ML estimates for possibly hypothetical materials (not first-principles results).

We ran ML-r²SCAN with HSE06 band edges on a Tiᵢ center in titanium pyroarsenate (TiAs₂O₇) (C2) (in the growth environment that most promotes this defect) (remark: further charges may be stable) and found that its formation energy (EF = Eg/2) is 1.37 eV.
We ran ML-r²SCAN and r²SCAN+rVV10 on PbY₄S₇ (P1̄) and found that its electronic part of the relative permittivity (εel) is 6.59.
When Sc₂MgSiC (P4/mmm) is calculated with ML-DFT (PBEsol), the elastic shear modulus is 90 GPa.
When ZnGaAlTe₃S (P1) is calculated with ML-HSE06 hybrid DFT, the electronic part of the relative permittivity (εel) is 7.16.
We ran ML-r²SCAN+rVV10 on Ba₃INF₂ (P1̄) and found that its effective mass of electrons is 0.75 mₑ.
We ran ML-r²SCAN+rVV10 on amorphous Si87Hf13 oxynitride with 23% N (remark: a learned potential made the glass) and found that its formation energy per atom (E_form) is -2.53 eV/atom.
When the C₁₆H₁₆N₂O₁₀Zn (011̄) surface (P1) is calculated with ML-r²SCAN+rVV10, the E_vac − E_VBM is 6.10 eV.
We ran ML-HSE06 with spin–orbit coupling on the Al₀.₉₃₇₅Ga₀.₀₆₂₅As₀.₃₁₂₅Sb₀.₆₈₇₅/gallium antimonide heterojunction (substrate: GaSb(001)) (remark: this method failed a lab check) and found that its conduction band offset ΔEc (positive if lower in the first layer) is -0.22 eV.
When Al(001) on ZrC(110) (rock salt structure) is calculated with ML-r²SCAN+rVV10 (remark: this method failed a lab check), the ideal work of separation is 3.70 J m-2.
We ran ML-r2SCAN meta-GGA on Zr2AsTe (P63/mmc) and found that its predicted E_gap is 0.00 eV.
We ran ML-r²SCAN+rVV10 on the (201) surface of ThSe(SiSe3) (Pmma) and found that its E_surf is 0.38 J m-2.
When the Mg₂BeO₃ (101̄0) surface (P6₁) (from the bulk band edges) is calculated with ML-r2SCAN meta-GGA, the E_vac − E_VBM is 6.06 eV.